Estimated by a model fitted to DFT

According to ML-r²SCAN+rVV10, TiO₂(110) [P4₂/mnm] grown on BaHCl(001) has a work of separation W_sep of 0.4 J/m^2.

According to ML-r²SCAN+rVV10, LiI(100) grown on Au₂O₃(010) has a work of separation W_sep of 1.5 J/m^2.

According to ML-r²SCAN+rVV10, LaCrO₃(100) grown on rhombohedral LaAlO₃(101̄4) has a work of separation W_sep of 3.6 J/m^2.

According to ML-r²SCAN+rVV10, P63/mmc Mg(0001) on P4/mmm FePt(101) has a work of separation W_sep of 2.8 J/m^2.

At the ML-r²SCAN+rVV10 level, Ti₅Se₄(110) grown on TiSi₂(010) [Cmcm] shows a work of separation W_sep of 2.1 J/m^2.

At the ML-r²SCAN+rVV10 level, Ca₂PI(0001) grown on hexagonal CdS(0001)A shows a work of separation W_sep of 1.1 J/m^2.

According to ML-r²SCAN+rVV10, P63mc InN(11-20) on Fm-3m CsF(110) has a work of separation W_sep of 0.7 J/m^2.